Approximate values from a learned model for real and hypothetical materials

| Formula | Symmetry | Case | Functional | Remark | Result |
|---|---|---|---|---|---|
| a-(HfO2)0.58(MgO)0.27(ZrO2)0.15 | - | - | ML-r2SCAN | a learned potential made the glass | static dielectric constant 18 |
| Pd3Se4 | C2/m | - | ML-r2SCAN | - | shear modulus 24 GPa |
| lead sulfide | Cmcm | Cl_i | an ML model of the study of a defect (r²SCAN+rVV10, against HSE06's band edges) | further charges may be stable | defect's formation energy in mid-gap, under the growth that favours it 1.7 eV |
| thorium dioxide | Pna21 | (320) slab | ML-r2SCAN | - | surface energy 1.1 J/m2 |